Rough figures, taken from calculations and perturbed at random

Within approximate HSE, a vacancy–Si defect pair (V_Hf–Si_Hf) in monoclinic hafnium(IV) oxide (remark: Si_Hf–v_Hf can rearrange into a lower defect) is found to have a binding energy Eb for Si_Hf (q = 0) + V_Hf (q = -3) ⇌ (Si_Hf-V_Hf) (q = -3) (isolated defects minus complex) of 1.88 eV.